# A fitted model's guesses for real and hypothetical materials (not calculations)

When the point defect Si_{Al} in Rb3AlP2 in C2/c, #15 is calculated with ML-DFT-HSE06 (remark: further charges may be stable), the ε(0/1+) − Ev is 1.52 eV.
We ran ML-DD-RSH-CAM on dysprosium on the copper site in lisiguangite (BiCuPtS3) (remark: further charges may be stable; 4f levels left out) and found that its ε(0/1+) − Ev is 1.19 eV.
We ran ML-DFT-HSE06 on Pd on Ba's site in Ba2HfS4 in Pnma (remark: further charges may be stable) and found that its ε(0/1+) − Ev is 0.49 eV.
When Sn on Pb's site in PbS in Fm-3m is calculated with ML-r2SCAN+rVV10 with HSE06 band edges (remark: further charges may be stable), the ε(0/1+) − Ev is 0.24 eV.